Learned estimates of DFT results for materials that may not exist:

H11C16SNO3 [P-1]; ML-r2SCAN+rVV10; conduction-band effective mass: 7.5 m_e
CdAl2GeP4 [I-42m]; ML-r²SCAN; conduction-band effective mass: 0.44 m_e
SbHS2 [R3m]; ML-r2SCAN+rVV10; conduction-band effective mass: 0.38 m_e
ZnBeC2N4 [Pmn21]; ML-HSE06 with spin-orbit coupling where it matters; conduction-band effective mass: 0.91 m_e
AlSiMoO4F2 [P4_2/mnm, No. 136]; ML-r²SCAN; conduction-band effective mass: 2.8 m_e
RbTl2MgF5 [Immm, No. 71]; ML-r²SCAN; conduction-band effective mass: 0.64 m_e
Ti2Pd6WSe6O27 [P-62m]; ML-r2SCAN+U; conduction-band effective mass: 4.2 m_e
CsRbPdH2 [R3m, No. 160]; ML-r2SCAN+rVV10; conduction-band effective mass: 0.78 m_e
ordered Hg0.2Cd0.8Te [R3m, No. 160]; ML-r²SCAN; conduction-band effective mass: 0.070 m_e
Na3BiV2O8 [P-3m1, No. 164]; ML-r²SCAN; conduction-band effective mass: 3.1 m_e
TaC2H6SeCl5 [Cmc21]; ML-r2SCAN+rVV10; conduction-band effective mass: 7.6 m_e
K3PS4 [Pmn2_1, No. 31]; ML-r²SCAN; conduction-band effective mass: 1.12 m_e
LiYS2 [C2/m, No. 12]; ML-r2SCAN+rVV10; conduction-band effective mass: 0.51 m_e
Ca2CdS3 [Fdd2]; ML-r²SCAN; conduction-band effective mass: 0.35 m_e
C5H9ZrO [P2_1/c, No. 14]; ML-r2SCAN+rVV10; conduction-band effective mass: 9.2 m_e
C4H4N2O10V4Zn [Cmcm]; ML-r2SCAN+rVV10; conduction-band effective mass: 4.7 m_e
Cs3In2F9 [P-3m1, No. 164]; ML-r²SCAN; conduction-band effective mass: 0.58 m_e
Rb2GeBr4 [Fdd2]; ML-r2SCAN+rVV10; conduction-band effective mass: 1.20 m_e
NaPdBr4 [P2_1/c, No. 14]; ML-r2SCAN+rVV10; conduction-band effective mass: 1.74 m_e
LiNb3O8 [Cmcm]; ML-r²SCAN; conduction-band effective mass: 1.12 m_e
Y4C3 [I-43d, No. 220]; ML-HSE06 with spin-orbit coupling where it matters, over all directions; conduction-band effective mass: 0.32 m_e
SrPbAs2 [I-42d]; ML-r²SCAN; conduction-band effective mass: 0.235 m_e
K2Na3TlI6 [C2/m, No. 12]; ML-r2SCAN+rVV10; conduction-band effective mass: 0.64 m_e
La3YMg2Hg2Te10 [P-1, No. 2]; ML-r²SCAN; conduction-band effective mass: 0.55 m_e
Zn2SeF6 [P-31m]; ML-r²SCAN; conduction-band effective mass: 1.35 m_e
Cd2Rh2S5 [R3m, No. 160]; ML-r2SCAN+rVV10; conduction-band effective mass: 0.53 m_e
Si5As6O25 [P-1, No. 2]; ML-r²SCAN; conduction-band effective mass: 0.59 m_e
Na2Al2AsF13 [P1, No. 1]; ML-r²SCAN; conduction-band effective mass: 1.67 m_e
Ca3Pu2Zn4O14 [C2/c]; ML-r2SCAN+U; conduction-band effective mass: 12.8 m_e
ordered BeSe0.25S0.75 [Pmn2_1, No. 31]; ML-r²SCAN; conduction-band effective mass: 0.45 m_e
CsKRb4Li2Cl8 [C2/m, No. 12]; ML-r2SCAN+rVV10; conduction-band effective mass: 0.47 m_e
TlMnF3 [Pm-3m, No. 221]; ML-r2SCAN+U; conduction-band effective mass: 0.46 m_e